Crystal  Symmetry  Method  r²SCAN energy gap with spin-orbit interaction [eV]
RbInSb  C2/m  ML-r2SCAN + SOC  0.32
InLa3S6  R-3, #148  ML-r2SCAN + SOC  2.54
AgNa2Sb  Cmcm, #63  ML-r2SCAN + SOC  0.84
Fr2KRhCl6  P-3m1  ML-r2SCAN + SOC  2.15
Ge9H6S2  C2, #5  ML-r2SCAN + SOC  1.32
HfSc2Cs2Se6  C2/m, #12  ML-r2SCAN + SOC  1.40
Na3LaAc2Se6  C2/m  ML-r2SCAN + SOC  2.59
C6H16Cl4O6  P21/c, #14  ML-r2SCAN + SOC  5.54